Rough figures, taken from calculations and perturbed at random

{"compound": "m-HfO2", "system": "Ca–Ti complex (Ca(Hf)–Ti(Hf))", "method": "approximate HSE06", "remark": "the host may rearrange around Ca_Hf–Ti_Hf(+1); the host may rearrange around Ca_Hf–Ti_Hf(0)", "transition level above valence band (+1/0) [eV]": 0.2}
{"compound": "Si", "system": "Ge–Te complex (Ge(Si)–Te(Si))", "method": "approximate HSE06", "transition level above valence band (+1/0) [eV]": 0.93}
{"compound": "4H-SiC", "space_group": "P63mc", "system": "C on Si's site next to Cl on C's site", "method": "approximate HSE06", "remark": "C_Si–Cl_C can rearrange into a lower defect", "transition level above valence band (+3/+2) [eV]": 1.32}
{"compound": "α-Al2O3", "space_group": "R-3c, rhombohedral", "system": "C–Ge complex (C(Al)–Ge(Al))", "method": "approximate HSE06", "remark": "C_Al–Ge_Al(-2) has rearranged away from the named sites; the host may rearrange around C_Al–Ge_Al(-2)", "binding energy (positive if they attract) (C_Al(-1) + Ge_Al(-1) → C_Al–Ge_Al(-2)) [eV]": 1.73}
{"compound": "ordered Hf0.5Zr0.5O2", "space_group": "Pc, monoclinic", "system": "N–Sr complex (N(O)–Sr(Hf)), chemically ordered alloy", "method": "approximate HSE06", "remark": "the host may rearrange around N_O–Sr_Hf(+3)", "transition level below conduction band (+3/+2) [eV]": 4.7}